Surrogate-model predictions

formula; space group; system; functional; result
diamond cubic Si; Fd-3m; one Sb atom in place of a host Si atom next to Pd substituting for Si; surrogate HSE06; binding energy in the neutral charge state 0.85 eV
α-quartz SiO2; -; Sc on Si's site next to interstitial H; ML-predicted HSE06; energy released by the reaction Sc_Si(0) + H_i(+1) → Sc_Si–H_i(+1) 1.03 eV
monoclinic ZrO2; -; P on Zr's site next to Te on O's site; ML-HSE06; energy lowering upon pairing, P_Zr(-3) + Te_O(0) → P_Zr–Te_O(-3) 1.74 eV
rutile GeO2; P42/mnm; Fe_Ge-Lu_Ge complex; ML-HSE06; binding energy at E_F = the conduction band's bottom -0.32 eV
zinc-blende GaAs; -; In_Ga substitution paired with a F_i interstitial; ML-predicted HSE06; complex binding energy for total charge -1 0.04 eV
Ge; -; defect pair of a nitrogen interstitial and vanadium on a lattice site; estimated HSE06 hybrid DFT; association energy for (vanadium_Ge–N_i)⁺ from vanadium_Ge⁺ + N_i⁰ (positive if bound) 0.87 eV
cuprite Cu2O; -; complex of Hf at a site normally held by Cu and a vacancy left by a missing Cu atom at nearest-neighbour separation; ML-HSE06; binding energy in the neutral charge state 2.35 eV
wurtzite AlN; -; Hf_Al-P_N complex; estimated HSE06; binding energy (positive if they attract) (Fermi level at mid-gap) -0.03 eV
wurtzite ZnO; P63mc; interstitial Cu atom next to Br on the O sublattice; ML-predicted HSE06; complex binding energy, Br_O(+1) + Cu_i(+1) → Br_O–Cu_i(+2) -0.38 eV
α-Al2O3; -; C on Al's site next to P on O's site; ML-estimated HSE06; binding energy for E_F pinned at the conduction band's bottom 1.13 eV
HfZrO4; Pc; zinc replacing a hafnium atom paired with the hafnium vacancy, an ordered alloy; ML-estimated HSE06; binding energy (positive if they attract) (between neutral defects) 1.4 eV
2H-MoS2; -; nearest-neighbour configuration of substitutional Be on the Mo site and substitutional Mg on the Mo site; ML-estimated HSE06; reaction energy gain for Be_Mo(-1) + Mg_Mo(-1) → Be_Mo–Mg_Mo(-2) 0.88 eV